Estimates from a network trained on simulations for possibly hypothetical materials

We ran ML-DFT (r2SCAN) on the (010) surface of InLa2TaW2N6 in Cmc21 and found that its surface energy is 0.87 J/m².

We ran ML-DFT (r2SCAN) on a (100)-oriented surface of Ti₁₁Ge₉ in Cmce, orthorhombic and found that its surface energy is 1.65 J/m².

When the (100) surface of Ag6Sn4Si6Sb12S in I-43m is calculated with ML-DFT (r2SCAN), the surface energy is 0.58 J/m².

We ran ML-r2SCAN+rVV10 on the (100) surface of SrMg6Si2 in P4/mmm and found that its surface energy is 0.94 J/m².